Estimates, from a fitted model

# ML-estimated band gap [eV]
Cs3CrSr6N6 | 0.65
Na0.95Rb0.05Cl | 8.35
SnS0.68Se0.32 | 1.02
RbY7Se11 | 1.89
Ge0.32W0.68S1.44Se0.56 | 1.52
NiS0.02O0.98 | 3.67
Gd3Mg7Al3Cd2Se18 | 2.68
CsTl0.798La0.042Cl3 | 2.53
Cc Fe5Br7 | 3.16
Ca2Se3 | 1.91
Zr0.92Ti0.08O2 | 4.39
Ca3Ag2(GeS4)2 | 2.71
SrEuCo5O10 | 0.81
Gd3TaO7 | 4.52
TlGa0.6Sb0.4Se2 | 1.56
Sr2Mg4Si4NiO15 | 5.06